{"compound": "bilayer ZrSSe", "method": "ML-r2SCAN+rVV10", "remark": "this method failed a lab check", "work of separation W_sep [J m⁻²]": 0.279}
{"compound": "YGe(2 0 1) surface", "space_group": "P2₁3", "method": "ML-r2SCAN", "vacuum work function [eV]": 3.50}
{"compound": "Ni6Co3S8", "space_group": "Imm2", "method": "ML-r2SCAN", "bare plasma frequency ωpl [eV]": 2.26}
{"compound": "Co₅Al₃Ge₂", "space_group": "R3̄m", "system": "neutral cobalt vacancy (V_Co), Co-rich", "method": "ML-r2SCAN", "defect formation enthalpy ΔHf [eV]": 0.37}